Estimated by a model fitted to DFT

Compound; Method; Remark; Ideal work of separation [J m⁻²]
FePt (100)/Li2Se (111); ML-estimated r²SCAN+rVV10; this method failed a lab check: work of separation; 1.53
BaAgP (0001)/TlBiTe2 (0001); ML-estimated r²SCAN+rVV10; -; 1.18
InN (11-20)/AlInN2 (010) [wurtzite (10-10)]; ML-estimated r²SCAN+rVV10; -; 1.6
ScAl3 (111)/Pt2B (10-10); ML-estimated r²SCAN+rVV10; -; 3.6
Ca(001) on Zr-ended SrZrO3(101) (orthorhombic perovskite structure); ML-estimated r²SCAN+rVV10; this method failed a lab check: a work of adhesion's change between two substrates; 1.11
Nb2AlC (0001)/CoSn2 (100); ML-estimated r²SCAN+rVV10; -; 3.03
WN (0001)/TcP3 (100); ML-estimated r²SCAN+rVV10; this method failed a lab check: work of separation; 4.22
ZrGe2 (010)/Cs2S3 (010); ML-estimated r²SCAN+rVV10; this method failed a lab check: work of separation; 0.74
RuAl (110)/CoGa3 (001); ML-estimated r²SCAN+rVV10; -; 3.38
P63/mmc Ru(10-10) on P63mc ZnO(11-20); ML-estimated r²SCAN+rVV10; this method failed a lab check: work of separation; 2.04
PtAl (110)/TaON (100); ML-estimated r²SCAN+rVV10; this method failed a lab check: work of separation; 1.93
Ti2O3 (01-12)/Fe (110); ML-estimated r²SCAN+rVV10; -; 2.9
Hf2S (0001)/NbPd3 (112); ML-estimated r²SCAN+rVV10; -; 4.28
CaMg2As2 (10-11)/PbClF (001); ML-estimated r²SCAN+rVV10; -; 0.42
GaSb (110)/SrZn2P2 (0001); ML-estimated r²SCAN+rVV10; -; 0.45
ferroelectric orthorhombic HfO2 (100)/NiSi3P4 (100); ML-estimated r²SCAN+rVV10; -; 1.23
Nb5Ge3 (101)/HoTl (110); ML-estimated r²SCAN+rVV10; -; 2.77
PdAs2 (110)/WSe2 (0001); ML-estimated r²SCAN+rVV10; this method failed a lab check: work of separation; 0.35
La2O2S (01-11)/Ba2NF (10-14); ML-estimated r²SCAN+rVV10; -; 0.9
YPd3 (110)/V3S (110); ML-estimated r²SCAN+rVV10; -; 3.07
Pd (111)/BaS (100); ML-estimated r²SCAN+rVV10; this method failed a lab check: work of separation; 1.39
Ce(001) on B-ended NbB2(0001) (aluminium diboride structure); ML-estimated r²SCAN+rVV10; this method has passed no lab check, and failed one on pairs that react; 4.51
Cu2ZnSiTe4 (001)/KSmS2 (10-14); ML-estimated r²SCAN+rVV10; -; 0.56
P63/mmc Re(10-11) on Pm-3m LaPb3(110); ML-estimated r²SCAN+rVV10; -; 2.52